Predictions of a model fitted to DFT for materials that may not exist (not first-principles results).

ML-r2SCAN gives C3 Mg5 Mn1 Ni12 Ru2 in I4mm, #107 a bulk elastic modulus of 165 GPa. ML-r2SCAN predicts that Mg2CuTi3O8 in Cm has a bulk elastic modulus of 156 GPa. ML-r2SCAN predicts that Sr3Sc3Ti2Mn3Sb5 in P4mm has a bulk elastic modulus of 55 GPa. ML-r2SCAN predicts that Mg5RhPt4 intermetallic in P4/mmm, #123 has a bulk elastic modulus of 135 GPa. ML-r2SCAN gives Y4Co2Cu in Cm a bulk elastic modulus of 57 GPa. ML-r2SCAN gives Cl2 Hg3 O9 P2 Pu1 in Pc, #7 a bulk elastic modulus of 49 GPa. ML-r2SCAN+rVV10 predicts that Ba2Mg3Sb3As4 in P4/nmm has a bulk elastic modulus of 46 GPa. ML-r2SCAN+rVV10 predicts that S1 Sb2 Se2 in R-3m, #166 has a bulk elastic modulus of 36 GPa. ML-r2SCAN gives B6 Fe6 Ru3 U1 Zr2 in R-3m, #166 a bulk elastic modulus of 204 GPa. ML-r2SCAN predicts that Ag1 Al1 Se4 Si1 in I-4, #82 has a bulk elastic modulus of 38 GPa. ML-r2SCAN+rVV10 predicts that RbSe4 in P21/c has a bulk elastic modulus of 16 GPa. ML-r2SCAN+U gives SrNd2CuO5 (strontium neodymium copper oxide) in Pnma, #62 a bulk elastic modulus of 124 GPa. ML-r2SCAN gives Ti3Ga2Zn3 intermetallic in R-3m, #166 a bulk elastic modulus of 116 GPa. ML-r2SCAN+rVV10 predicts that MnW6ReSe16 (manganese tungsten rhenium selenide) in P63mc, #186 has a bulk elastic modulus of 51 GPa. ML-r2SCAN+rVV10 predicts that Ge2 In2 Li2 Mg1 S5 in P63, #173 has a bulk elastic modulus of 37 GPa. ML-r2SCAN+rVV10 gives NiAlTe4 (nickel aluminum telluride) in Cm, #8 a bulk elastic modulus of 34 GPa.